# Surrogate-model predictions

We ran ML-HSE06 hybrid DFT on AgNdSnSe4 (silver neodymium tin selenide) (space group I-4) and found that its high-frequency dielectric constant is 7.60. When sodium bromate (space group P213) is calculated with ML-r2SCAN meta-GGA, the optical dielectric constant calculated with r2SCAN is 2.65. We ran ML-r2SCAN meta-GGA on Na3AuO3 (sodium gold oxide) (space group P42/mnm) and found that its high-frequency dielectric constant is 3.49. We ran ML-r2SCAN meta-GGA on HfW2N4 (space group Pbcn) and found that its high-frequency dielectric constant is 13.7. We ran ML-r²SCANh on Si5O(AsO4)6 (space group R-3) and found that its high-frequency dielectric constant is 2.68. When KPaV2O8 (potassium protactinium vanadium oxide) (space group P-3m1) is calculated with ML-r²SCAN and r²SCAN+rVV10, the high-frequency dielectric constant is 3.37. When Pa(SO4)2F (space group P-3m1) is calculated with ML-r2SCAN meta-GGA, the high-frequency dielectric constant is 2.98. When ordered LaGaSe1.5S1.5 (space group Pnma) is calculated with ML-HSE06, on the structure from r²SCAN, the high-frequency dielectric constant is 7.20. When MgGaSeO4F3 (space group C2/c) is calculated with ML-HSE06 hybrid DFT, the high-frequency dielectric constant is 2.48. When Ag2MgSnSeS3 (space group Cm) is calculated with ML-r2SCAN meta-GGA, the optical dielectric constant calculated with r2SCAN is 6.32. When Li3LaHfBiO7 (space group P-1) is calculated with ML-r2SCAN meta-GGA, the optical dielectric constant calculated with r2SCAN is 4.75. When La2Ta2Ti3Ga4O20 (space group P-1) is calculated with ML-HSEsol, the high-frequency dielectric constant is 4.46.